Output of a DFT surrogate for materials that may not exist (not first-principles results):

CaPt3O7 (R-3, #148) by ML-DFT-r2SCAN => elastic shear modulus 34.6 GPa
BeGa2SiN4 (I-42m, #121) by ML-r2SCAN+rVV10 => E_form -1.05 eV atom⁻¹
Fe (110) on an α-silicon nitride-structured Si3N4 (10−10) substrate by ML-r2SCAN+rVV10 with HSE06 band edges => n-type barrier height 3.71 eV
CdAl4As4S (R3m, #160), temperature: 300 by ML-DFT-r2SCAN => average lattice thermal conductivity κL at 300 K without isotope scattering (Boltzmann transport equation, r2SCAN) 20.6 W m⁻¹ K⁻¹